| compound | symmetry | theory | result |
|---|---|---|---|
| Tc6PoB8TeBr6 | I-4m2, No. 119 | ML-r2SCAN meta-GGA | electronic permittivity by r2SCAN 9.4 |
| Ti2RaO5 | Cmcm, No. 63 | ML-r2SCAN meta-GGA | electronic permittivity 4.88 |
| Nb2O5 | Pnma, No. 62 | ML-r2SCAN meta-GGA | electronic permittivity 4.60 |
| Na9Li6Sc5Bi10S30 | P-1 | ML-HSE06 hybrid DFT | electronic permittivity 7.12 |
| Zr3Ho4O12 | P-1, No. 2 | ML-r2SCAN and HSE06 | electronic permittivity 3.99 |
| Sc11Se15N | Amm2, No. 38 | ML-r2SCAN meta-GGA | electronic permittivity 8.7 |
| OsAg3ZrBaF14 | P2/m, No. 10 | ML-HSE06 hybrid DFT | electronic permittivity 2.67 |
| Ca2Ba2SbAsO | C2, No. 5 | ML-r2SCAN and r2SCAN+rVV10 | electronic permittivity 7.62 |
| WCuGa2O6 | Cmc2_1, No. 36 | ML-HSE06 hybrid DFT | electronic permittivity 4.60 |
| CsBrO3 | R3m, No. 160 | ML-r2SCAN meta-GGA | electronic permittivity 2.74 |
| CrMgF6 | R-3, No. 148 | ML-PBEsol+U | electronic permittivity 2.68 |
| TlSbP2O7 | C2, No. 5 | ML-HSE06, on the structure from r2SCAN | electronic permittivity in HSE06 3.27 |
| Co2MnO4 | Pnma | ML-r2SCAN+U and HSE06 | electronic permittivity 6.31 |
| K2ScTe2Mo3O16 | P-1, No. 2 | ML-HSE06 hybrid DFT | electronic permittivity 3.77 |
| W6Nd3Na2RbO24 | P2_1/m, No. 11 | ML-r2SCAN meta-GGA | electronic permittivity 3.72 |
| CuGaSiTe4 | Pc | ML-r2SCAN meta-GGA | electronic permittivity by r2SCAN 9.9 |
| NbHfAcO6 | Pna2_1, No. 33 | ML-PBE0 | electronic permittivity 4.27 |
| Cs2NpO2Cl4 | C2/m | ML-r2SCAN meta-GGA | electronic permittivity by r2SCAN 2.82 |
| ZnAgPS4 | I-4, No. 82 | ML-r2SCAN meta-GGA | electronic permittivity by r2SCAN 5.54 |
| AlSr2SbO5 | P-1, No. 2 | ML-r2SCAN meta-GGA | electronic permittivity 3.51 |
| NiCd6S5O2 | Pma2, No. 28 | ML-HSE06 hybrid DFT | electronic permittivity 5.19 |
| Mg2Rb2O3 | P1, No. 1 | ML-r2SCAN meta-GGA | electronic permittivity by r2SCAN 2.98 |
| Rb3Al3Zn2Cd4Te12 | P-1 | ML-r2SCAN and r2SCAN+rVV10 | electronic permittivity 6.25 |
| SrCoC3 | C2/m | ML-r2SCAN and HSE06 | electronic permittivity 7.75 |
| TlLa3Te2As2O15 | P4/mmm, No. 123 | ML-HSE06 hybrid DFT | electronic permittivity 3.59 |
| Er2MgSe2O14Te2 | P-1, No. 2 | ML-HSE06 hybrid DFT | electronic permittivity 3.22 |
| Hf3SrBr9 | P-1, No. 2 | ML-r2SCAN meta-GGA | electronic permittivity by r2SCAN 4.79 |
| TiBaGe2O7 | P-3, No. 147 | ML-HSE06 hybrid DFT | electronic permittivity 3.54 |
| Mo3TeO12 | P1, No. 1 | ML-r2SCAN+U | electronic permittivity 5.60 |
| BiAlS3 | Pnma | ML-r2SCAN and r2SCAN+rVV10 | electronic permittivity 7.91 |
| Ta4ScNd3O16 | C2/c, No. 15 | ML-HSE06 hybrid DFT | electronic permittivity 4.15 |
| AlCoB2O6 | C2/c, No. 15 | ML-r2SCAN+U and HSE06 | electronic permittivity 4.06 |